formula; space group; method; remark; estimated band gap [eV]
Tm2GeO5; Pnma; ML-r2SCAN; 4f levels left out; 4.31